Estimates from a network trained on simulations for possibly hypothetical materials:

When radium titanium oxide (Ra3Ti2O7) in I4/mmm is calculated with an ML model of an optimally tuned hybrid with spin-orbit coupling, the predicted energy gap is 3.6 eV.

We ran an ML model of a learned potential on amorphous Si68Sc32 oxynitride with 9% N and found that its mass density is 2.7 g cm⁻³.